β-Ga2O3/β-(Al0.625Ga0.375)2O3 interface, strained to β-Ga2O3 (001) by an ML model of a dielectric-dependent hybrid + SOC (remark: this method failed a lab check) → conduction band lineup (β-Al1.25Ga0.75O3 measured from β-Ga2O3) 1.1 eV
1L-ZrS3/Ta2Se interface by ML-r2SCAN+rVV10 → unrelaxed separation energy per unit area 0.4 J/m2
ZrBePt2Au2 (space group P-6m2, no. 187) by ML-r²SCAN → compression modulus 183 GPa
Cs4Ca4HgAs3I18Br5 (space group P2/m, no. 10) by ML-r2SCAN+rVV10 → hole eff. mass 1.9 m_0
glassy S54Sb27Si19 by an ML model of a learned potential → density (d) 3.0 g/cm³
SrTiO3(100) (Pm-3m) with a Ba2PCl(10-14) (R-3m) overlayer by ML-r2SCAN+rVV10 with HSE06 band edges → valence band lineup (Ba2PCl measured from SrTiO3) 2.6 eV
glassy Se34S26Al21Sb19 by an ML model of a learned potential → density (d) 4.0 g/cm³
KVTeO6 (space group P-31c, no. 163) by ML-r²SCAN → estimated band gap Eg 1.9 eV